Estimated by a model fitted to DFT

When YbHg(100)/AuZn(100) is calculated with estimated r2SCAN+rVV10, the work of separation W_sep is 3 J/m2.

When Re(0001)/YB₁₂(111) is calculated with estimated r2SCAN+rVV10, the work of separation W_sep is 6.3 J/m2.

When BaAg₅(101̄0)/AgAlTe₂(110) is calculated with estimated r2SCAN+rVV10 (remark: this method failed a lab check: work of separation), the work of separation W_sep is 1.3 J/m2.

When MoP(101̄0)/Lu₂Ti₂O₇(100) is calculated with estimated r2SCAN+rVV10 (remark: this method failed a lab check: work of separation), the work of separation W_sep is 1.1 J/m2.

We ran estimated r2SCAN+rVV10 on I4/mmm Pt2Si(100) on Pm-3m RbGeI3(100) (remark: this method failed a lab check: work of separation) and found that its work of separation W_sep is 0.8 J/m2.

When La₂O₂S(011̄1)/PdP₂O₆(210) is calculated with estimated r2SCAN+rVV10, the work of separation W_sep is 1.7 J/m2.

We ran estimated r2SCAN+rVV10 on monoclinic MoTe₂(001)/SrZn₂P₂(0001) (remark: this method failed a lab check: work of separation) and found that its work of separation W_sep is 0.4 J/m2.

When Co₂Al₉(001)/Ti₂O(0001) is calculated with estimated r2SCAN+rVV10, the work of separation W_sep is 4.2 J/m2.

We ran estimated r2SCAN+rVV10 on HoTl(111)/CdZnTe₂(001) [zincblende (100)] (remark: this method failed a lab check: work of separation) and found that its work of separation W_sep is 1.6 J/m2.

We ran estimated r2SCAN+rVV10 on R-3m Y2C(0001) on I4/mmm NbGa3(001) and found that its work of separation W_sep is 2.8 J/m2.

We ran estimated r2SCAN+rVV10 on hexagonal MoS₂(0001)/AgCoO₂(0001) and found that its work of separation W_sep is 1.1 J/m2.

We ran estimated r2SCAN+rVV10 on t-ZrO₂(001)/GeSb₂Te₄(0001) and found that its work of separation W_sep is 0.3 J/m2.

We ran estimated r2SCAN+rVV10 on Fe₂B(001)/WO₃(001) (remark: this method failed a lab check: work of separation) and found that its work of separation W_sep is 1.3 J/m2.

When NbIr(110)/Zr₅Te₄(110) is calculated with estimated r2SCAN+rVV10, the work of separation W_sep is 2.3 J/m2.

When Cu(111)/PtSe₂(0001) is calculated with estimated r2SCAN+rVV10, the work of separation W_sep is 1.3 J/m2.

We ran estimated r2SCAN+rVV10 on W₂C(010)/SrSi₆N₈(010) (remark: this method failed a lab check: work of separation) and found that its work of separation W_sep is 3 J/m2.

When Pd(100)/AlAs(100) is calculated with estimated r2SCAN+rVV10 (remark: this method failed a lab check: work of separation), the work of separation W_sep is 3.6 J/m2.

When Ti₃O(0001)/Ni₂In₃(101̄0) is calculated with estimated r2SCAN+rVV10, the work of separation W_sep is 3.9 J/m2.

We ran estimated r2SCAN+rVV10 on Pm-3m NbRh3(110) on Cmcm Nb2B3(010) and found that its work of separation W_sep is 5 J/m2.

We ran estimated r2SCAN+rVV10 on Pm-3m LaPd3(111) on Fm-3m GeTe(100) (remark: this method failed a lab check: work of separation) and found that its work of separation W_sep is 1.8 J/m2.

We ran estimated r2SCAN+rVV10 on InBi(001)/TmNiSb(110) (remark: this method failed a lab check: work of separation) and found that its work of separation W_sep is 1.1 J/m2.

We ran estimated r2SCAN+rVV10 on CaHCl(001)/cubic HfO₂(110) and found that its work of separation W_sep is 0.4 J/m2.

We ran estimated r2SCAN+rVV10 on Pm-3m RbMnF3(100) on Fm-3m AgBr(110) and found that its work of separation W_sep is 0.5 J/m2.

We ran estimated r2SCAN+rVV10 on P21212 Pd7Se4(100) on Cmcm Y3Ge4(001) and found that its work of separation W_sep is 2.9 J/m2.

We ran estimated r2SCAN+rVV10 on PtIn₂(110)/TiO₂(101) (I4₁/amd) (remark: this method failed a lab check: work of separation) and found that its work of separation W_sep is 0.6 J/m2.

When Nb(110) on AlN(112̄0) is calculated with estimated r2SCAN+rVV10 (remark: this method failed its lab check), the work of separation W_sep is 2.6 J/m2.

When PdCoO₂(0001)/CuS(0001) is calculated with estimated r2SCAN+rVV10, the work of separation W_sep is 2.9 J/m2.

We ran estimated r2SCAN+rVV10 on Ga₂Te₅(101)/Sm₂O₂Se(011̄1) and found that its work of separation W_sep is 0.4 J/m2.

When Pm-3m ScAl3(110) on Pm-3m NbIr3(100) is calculated with estimated r2SCAN+rVV10, the work of separation W_sep is 5 J/m2.

We ran estimated r2SCAN+rVV10 on F-43m ZnS(111)A on F-43m GaP(111)B and found that its work of separation W_sep is 2.2 J/m2.

We ran estimated r2SCAN+rVV10 on Ca(001) on zinc blende-structured BN(110) (remark: this method failed its lab check) and found that its work of separation W_sep is 1.4 J/m2.

We ran estimated r2SCAN+rVV10 on A15 W(100)/Sc₄C₃(100) (remark: this method failed a lab check: work of separation) and found that its work of separation W_sep is 4.5 J/m2.